| Compound | Symmetry | System | Functional | Remark | Result |
|---|---|---|---|---|---|
| crystalline Ti3Ag on amorphous Al2O3 with 4.5 O/nm² between them | - | - | ML-DFT (r2SCAN) | a learned potential made the glass; this method failed a lab check | effective gate work function φm,eff 3.74 eV |
| HO₈P₂RbZn₂ | No. 2 | C_O center | ML-r2SCAN with HSE06 band edges | further charges may be stable | (+/0) thermodynamic transition level above the valence band edge 2.96 eV |
| amorphous Hf58Co39Te3 oxide | - | - | ML-r2SCAN+rVV10 | a learned potential made the glass | energy of formation -3.04 eV/atom |
| Bi2ScO6 | P321 | - | ML-DFT (r2SCAN) | - | predicted bandgap energy 0.00 eV |